# Output of a DFT surrogate for known or invented materials (not calculations)

| formula | method | remark | electron Schottky barrier [eV] |
|---|---|---|---|
| PdPb2/diamond(100) interface | ML-r2SCAN with HSE06 band edges | this method failed a lab check | 4.4 |
| LaZn4/c-BN(001) interface | ML-r2SCAN with HSE06 band edges | this method failed a lab check | 3.3 |
| ZrVSi/InGaAs2(110) interface | ML-r2SCAN with HSE06 band edges | this method failed a lab check | -0.1 |
| ZrIr3/N-terminated diamond(100) interface | ML-r2SCAN with HSE06 band edges | this method failed a lab check | 3.3 |
| NbPt2/β-Ga2O3(001) interface | ML-r2SCAN with HSE06 band edges | this method failed a lab check | 0.4 |
| Pd3Pb on ZnO(10-10) | ML-r2SCAN with HSE06 band edges | this method failed a lab check | 0.3 |
| LaGa2/InAlAs2(001) interface | ML-r2SCAN with HSE06 band edges | this method failed a lab check | 0.2 |
| TaSi2/Ge(110) interface | ML-r2SCAN with HSE06 band edges | this method failed a lab check | 0.5 |
| CoSn2/CdS(0001) interface | ML-r2SCAN with HSE06 band edges | this method failed a lab check | 0.2 |
| PdGa/GaN(000-1) interface | ML-r2SCAN with HSE06 band edges | this method failed a lab check | 1.5 |
| TiGa3/Si(111) interface | ML-r2SCAN with HSE06 band edges | this method failed a lab check | 0.4 |
| VB/SiGe(100) interface | ML-r2SCAN with HSE06 band edges | this method failed a lab check | 0.7 |
| LaCu2/α-Ga2O3(0001) interface | ML-r2SCAN with HSE06 band edges | this method failed a lab check | 0.1 |
| TiZn2/SiGe(110) interface | ML-r2SCAN with HSE06 band edges | this method failed a lab check | 0.5 |
| Ta3Sb/Ge(110) interface | ML-r2SCAN with HSE06 band edges | this method failed a lab check | 0.6 |
| PtTe2/GaN(0001) interface | ML-r2SCAN with HSE06 band edges | this method failed a lab check | 0.3 |
| Ti2N/ZnO(000-1) interface | ML-r2SCAN with HSE06 band edges | this method failed a lab check | 0.0 |
| Zr5Te4 on GaN(000-1) | ML-r2SCAN with HSE06 band edges | this method failed a lab check | 0.6 |
| Ni3Sn4/AlN(000-1) interface | ML-r2SCAN with HSE06 band edges | this method failed a lab check | 3.0 |
| ErGa3/Si(100) interface | ML-r2SCAN with HSE06 band edges | this method failed a lab check; 4f levels left out | 0.2 |
| ZrB12/InAlAs2(110) interface | ML-r2SCAN with HSE06 band edges | this method failed a lab check | 0.3 |
| NbGe2/InGaP2(001) interface | ML-r2SCAN with HSE06 band edges | this method failed a lab check | 0.8 |
| ErPt2/AlAs(001) interface | ML-r2SCAN with HSE06 band edges | this method failed a lab check; 4f levels left out | 0.7 |
| ZrIr3 on diamond(110) | ML-r2SCAN with HSE06 band edges | this method failed a lab check | 4.3 |